Estimated by a model fitted to DFT

K2S (111) (Fm-3m)/KNdTe2 (0001) (R-3m) stack by surrogate r2SCAN+rVV10 -> work of separation 0.5 J/m²
TiIr3 (110) (Pm-3m)/LaRu2 (111) (Fd-3m) stack by surrogate r2SCAN+rVV10 -> work of separation 3.8 J/m²
NiSi (011) (Pnma)/LaNbO4 (110) (C2/c) stack by surrogate r2SCAN+rVV10 (remark: this method failed a lab check: work of separation) -> work of separation 1.1 J/m²
Pm-3m VRh3(100) on I4/mmm Ba2PbO4(001) by surrogate r2SCAN+rVV10 (remark: this method failed a lab check: work of separation) -> work of separation 2.2 J/m²
Ti2N (111)/Sr (001) interface by surrogate r2SCAN+rVV10 (remark: this method has passed no lab check, and failed one on pairs that react) -> work of separation 1.3 J/m²
Au (100) (Fm-3m)/HfRu (110) (Pm-3m) stack by surrogate r2SCAN+rVV10 -> work of separation 3.7 J/m²
C2221 Y3TaO7(100) on Cmc21 BaZnF4(010) by surrogate r2SCAN+rVV10 -> work of separation 1.2 J/m²
I41md NbP(001) on Fm-3m RbI(110) by surrogate r2SCAN+rVV10 (remark: this method failed a lab check: work of separation) -> work of separation 0.7 J/m²